GaTe3Br4 (P1)
functional: ML-r2SCAN
ε_∞ (r2SCAN): 5.56

monoclinic Cu2SiSe3(010)/monoclinic ScNbO4(010)
functional: ML-r²SCAN+rVV10 with HSE06 band edges
barrier height for holes going from Cu2SiSe3 to ScNbO4: 3.67 eV